Machine-learning estimates, not calculations

Pnma Sr2Ge(100) on Pnma NdBO3(101) by surrogate r²SCAN+rVV10 → ideal work of separation (W$_{sep}$) 1.2 J/m^2
cubic Pb(111) with a hexagonal Mg(10$\bar{1}$1) overlayer by surrogate r²SCAN+rVV10 → ideal work of separation (W$_{sep}$) 1.2 J/m^2
cubic NdPt$_{2}$(110) with a tetragonal Zr$_{5}$Te$_{4}$(100) overlayer by surrogate r²SCAN+rVV10 → ideal work of separation (W$_{sep}$) 1.7 J/m^2
cubic Nb$_{3}$Ge(111) with an orthorhombic FeAl$_{6}$(001) overlayer by surrogate r²SCAN+rVV10 → ideal work of separation (W$_{sep}$) 3.6 J/m^2
rhombohedral LaAlO$_{3}$(0001) with a cubic NdHg(111) overlayer by surrogate r²SCAN+rVV10 (remark: this method failed a lab check: work of separation) → ideal work of separation (W$_{sep}$) 1.4 J/m^2
trigonal CaZn$_{2}$As$_{2}$(0001) with an orthorhombic V$_{3}$B$_{4}$(112) overlayer by surrogate r²SCAN+rVV10 (remark: this method failed a lab check: work of separation) → ideal work of separation (W$_{sep}$) 1.9 J/m^2
orthorhombic La$_{2}$TiO$_{5}$(001) with a cubic ZrMo$_{2}$(110) overlayer by surrogate r²SCAN+rVV10 (remark: this method failed a lab check: work of separation) → ideal work of separation (W$_{sep}$) 2.4 J/m^2
cubic YbHg(110) with a hexagonal NbAu$_{2}$(10$\bar{1}$0) overlayer by surrogate r²SCAN+rVV10 → ideal work of separation (W$_{sep}$) 2.6 J/m^2
tetragonal NbPd$_{3}$(112) with a cubic Ag(111) overlayer by surrogate r²SCAN+rVV10 → ideal work of separation (W$_{sep}$) 3.1 J/m^2
tetragonal BaTe$_{3}$(001) with a tetragonal BaNb$_{4}$O$_{6}$(001) overlayer by surrogate r²SCAN+rVV10 (remark: this method failed a lab check: work of separation) → ideal work of separation (W$_{sep}$) 0.7 J/m^2
Fm-3m HoTe(100) on I4/mmm TiAl3(001) by surrogate r²SCAN+rVV10 → ideal work of separation (W$_{sep}$) 1.6 J/m^2
orthorhombic RbO(011) with an orthorhombic ZrSi$_{2}$(010) overlayer by surrogate r²SCAN+rVV10 (remark: this method failed a lab check: work of separation) → ideal work of separation (W$_{sep}$) 0.5 J/m^2
tetragonal HfO$_{2}$(001) with a tetragonal TmOI(001) overlayer by surrogate r²SCAN+rVV10 → ideal work of separation (W$_{sep}$) 0.2 J/m^2
C2/m BaBiO3(10-1) on I-42d AgAlTe2(110) by surrogate r²SCAN+rVV10 → ideal work of separation (W$_{sep}$) 1.6 J/m^2
rhombohedral Bi$_{2}$Te$_{3}$(0001) with a tetragonal Pr$_{2}$O$_{2}$Te(101) overlayer by surrogate r²SCAN+rVV10 → ideal work of separation (W$_{sep}$) 0.4 J/m^2
orthorhombic BaCO$_{3}$(100) with a cubic NdCd(111) overlayer by surrogate r²SCAN+rVV10 (remark: this method failed a lab check: work of separation) → ideal work of separation (W$_{sep}$) 1.1 J/m^2
F-43m GaN(110) on F-43m SiGe(110) by surrogate r²SCAN+rVV10 → ideal work of separation (W$_{sep}$) 2 J/m^2
orthorhombic MoO$_{3}$(100) with an orthorhombic Zr$_{2}$Se(100) overlayer by surrogate r²SCAN+rVV10 (remark: this method failed a lab check: work of separation) → ideal work of separation (W$_{sep}$) 1.7 J/m^2
cubic TbZn(110) with a tetragonal Ta$_{5}$Si$_{3}$(211) overlayer by surrogate r²SCAN+rVV10 → ideal work of separation (W$_{sep}$) 3 J/m^2
P4/mmm FeNi(001) on F-43m InP(110) by surrogate r²SCAN+rVV10 (remark: this method failed a lab check: work of separation) → ideal work of separation (W$_{sep}$) 2.4 J/m^2
rhombohedral Ba$_{3}$P$_{2}$O$_{8}$(0001) with an orthorhombic YScO$_{3}$(110) overlayer by surrogate r²SCAN+rVV10 → ideal work of separation (W$_{sep}$) 1.2 J/m^2
Ta$_{2}$C(01$\bar{1}$2) (anti-CdI2 type)–Be(0001) interface by surrogate r²SCAN+rVV10 (remark: this method has passed no lab check, and failed one on pairs that react) → separation work 3.5 J/m^2
rhombohedral B$_{13}$C$_{2}$(0001) with a hexagonal CuS(0001) overlayer by surrogate r²SCAN+rVV10 → ideal work of separation (W$_{sep}$) 2.6 J/m^2
rhombohedral HgIn(11$\bar{2}$0) with a cubic YbIn(110) overlayer by surrogate r²SCAN+rVV10 → ideal work of separation (W$_{sep}$) 1.7 J/m^2
Pm-3m FeCo(110) on Pbam Ca2SnO4(010) by surrogate r²SCAN+rVV10 (remark: this method failed a lab check: work of separation) → ideal work of separation (W$_{sep}$) 2.7 J/m^2
P213 ZrOS(100) on Pnma LaLuO3(100) by surrogate r²SCAN+rVV10 → ideal work of separation (W$_{sep}$) 1.9 J/m^2
Fm-3m K2O(111) on Pna21 ZnGeN2(010) by surrogate r²SCAN+rVV10 → ideal work of separation (W$_{sep}$) 0.6 J/m^2
PdCoO$_{2}$(01$\bar{1}$2) (delafossite type)–RuAl(110) interface by surrogate r²SCAN+rVV10 (remark: this method has passed no lab check, and failed one on pairs that react) → separation work 2.8 J/m^2
cubic InSb(110) with a hexagonal Tl(0001) overlayer by surrogate r²SCAN+rVV10 (remark: this method failed a lab check: work of separation) → ideal work of separation (W$_{sep}$) 0.6 J/m^2
cubic NaBr(100) with a cubic Co$_{2}$FeAl(100) overlayer by surrogate r²SCAN+rVV10 (remark: this method failed a lab check: work of separation) → ideal work of separation (W$_{sep}$) 0.7 J/m^2
cubic Rh(110) with a tetragonal Y$_{2}$BiO$_{2}$(001) overlayer by surrogate r²SCAN+rVV10 → ideal work of separation (W$_{sep}$) 3.4 J/m^2
hexagonal V$_{2}$AlC(0001) with a cubic RuAl(111) overlayer by surrogate r²SCAN+rVV10 → ideal work of separation (W$_{sep}$) 5.3 J/m^2